Learned estimates of DFT results for real and hypothetical materials (not calculations)

BaAl4O7 [Pmn21], K on Ba's site
functional: ML-DD-RSH-CAM
remark: further charges may be stable
transition level above valence band (0/-1): 2.5 eV

rhombohedral PtS₂ [R-3m], sulfur-site nitrogen
functional: ML-DFT-HSE06
remark: further charges may be stable
transition level above valence band (0/-1): 1.4 eV

triclinic InGaTcSe₅ [P-1], antisite selenium on the technetium sublattice
functional: ML-DFT-HSE06
remark: further charges may be stable
transition level above valence band (0/-1): 0.8 eV

triclinic Na₄GeO₄ [P-1], germanium-site gallium
functional: ML-r²SCAN with HSE06 band edges
remark: further charges may be stable
transition level above valence band (0/-1): 2.4 eV

Sb2Te3 [R-3m], N on Te's site
functional: ML-DFT-HSE06
remark: further charges may be stable
transition level above valence band (0/-1): 0.0 eV

trigonal AlPO₄ [P3₁21], oxygen-site nitrogen
functional: ML-r²SCAN with HSE06 band edges
remark: further charges may be stable
transition level above valence band (0/-1): 3.7 eV

monoclinic MgSiAsP [Cc], arsenic-site carbon
functional: ML-DFT-HSE06
remark: further charges may be stable
transition level above valence band (0/-1): 0.1 eV

tetragonal Mg₃SiS [P-42c], magnesium vacancy
functional: ML-DFT-HSE06
remark: further charges may be stable
transition level above valence band (0/-1): 0.3 eV

cubic Mg₃NF₃ [Pm-3m], nitrogen vacancy
functional: ML-r²SCAN+rVV10 with HSE06 band edges
remark: further charges may be stable
transition level above valence band (0/-1): 4.9 eV

monoclinic Ga₂Si₂O₇ [P2₁/c], gallium-site magnesium
functional: ML-DFT-HSE06
remark: further charges may be stable
transition level above valence band (0/-1): 1.1 eV

triclinic RbKCuVTe₄ [P-1], copper interstitial
functional: ML-r²SCAN with HSE06 band edges
remark: further charges may be stable
transition level above valence band (0/-1): 1.3 eV

monoclinic CsTe [C2/m], tellurium-site nitrogen
functional: ML-r²SCAN+rVV10 with HSE06 band edges
remark: further charges may be stable
transition level above valence band (0/-1): 1.4 eV

monoclinic Zr₃ScN₅ [C2/m], nitrogen interstitial
functional: ML-r²SCAN with HSE06 band edges
remark: further charges may be stable
transition level above valence band (0/-1): 1.0 eV

cubic CaZn₃Te₄ [P-43m], zinc-site nickel
functional: ML-r²SCAN+rVV10 with HSE06 band edges
remark: further charges may be stable
transition level above valence band (0/-1): 1.3 eV

BaLaSbTe [R3m], K on Ba's site
functional: ML-DFT-HSE06
remark: further charges may be stable
transition level above valence band (0/-1): 0.0 eV

hexagonal RbMgF₃ [P6₃/mmc], rubidium vacancy
functional: ML-DFT-HSE06
remark: further charges may be stable
transition level above valence band (0/-1): 1.3 eV

Ba3(BO3)As [P63/mmc], Fe on Ba's site
functional: ML-r²SCAN with HSE06 band edges
remark: further charges may be stable
transition level above valence band (0/-1): 1.8 eV

tetragonal Cu₂CaGeO₄ [I-4], antisite copper on the calcium sublattice
functional: ML-DD-RSH-CAM
remark: further charges may be stable
transition level above valence band (0/-1): 2.2 eV

monoclinic C₁₆H₁₂K₂O₆ [P2₁/c], hydrogen vacancy
functional: ML-r²SCAN+rVV10 with HSE06 band edges
remark: further charges may be stable
transition level above valence band (0/-1): 3.3 eV

Cu6TaNbSe8 [F-43m], Se vacancy
functional: ML-DD-RSH-CAM
remark: further charges may be stable
transition level above valence band (0/-1): 2.5 eV

monoclinic Li₂TlCa₄InO₈ [P2], oxygen-site carbon
functional: ML-DFT-HSE06
remark: further charges may be stable
transition level above valence band (0/-1): 2.6 eV

orthorhombic In₅P₃S₃ [Pmm2], antisite phosphorus on the sulfur sublattice
functional: ML-DD-RSH-CAM
remark: further charges may be stable
transition level above valence band (0/-1): 0.8 eV

monoclinic FePS [P2₁/c], sulfur-site nitrogen
functional: ML-r²SCAN with HSE06 band edges
remark: further charges may be stable
transition level above valence band (0/-1): 0.8 eV

rhombohedral HgGa₄P₄Se [R3m], gallium-site magnesium
functional: ML-DFT-HSE06
remark: further charges may be stable
transition level above valence band (0/-1): 0.0 eV

BiInO3 [Pna21], N on O's site
functional: ML-r²SCAN with HSE06 band edges
remark: further charges may be stable
transition level above valence band (0/-1): 1.1 eV

orthorhombic Te₁₅As₂Os₃ [C222₁], tellurium-site nitrogen
functional: ML-DFT-HSE06
remark: further charges may be stable
transition level above valence band (0/-1): 0.2 eV

triclinic Mg₄GeN₄ [P-1], germanium-site boron
functional: ML-DFT-HSE06
remark: further charges may be stable
transition level above valence band (0/-1): 0.9 eV

rhombohedral Tl₂CaTe₂ [R-3m], thallium vacancy
functional: ML-DFT-HSE06
remark: further charges may be stable
transition level above valence band (0/-1): 0.0 eV

tetragonal ThMgSbN [P4/nmm], nitrogen interstitial
functional: ML-r²SCAN with HSE06 band edges
remark: further charges may be stable
transition level above valence band (0/-1): 0.3 eV

alpha-BaHf(PO₄)₂, hafnium-site aluminum
functional: ML-r²SCAN with HSE06 band edges
remark: further charges may be stable
transition level above valence band (0/-1): 1.7 eV

triclinic SrSb₂F₁₂ [P-1], antimony-site carbon
functional: ML-r²SCAN+rVV10 with HSE06 band edges
remark: further charges may be stable
transition level above valence band (0/-1): 3.9 eV

Na₂MgSi₅O₁₂ clinopyroxene, oxygen vacancy
functional: ML-DFT-HSE06
remark: further charges may be stable
transition level above valence band (0/-1): 6.3 eV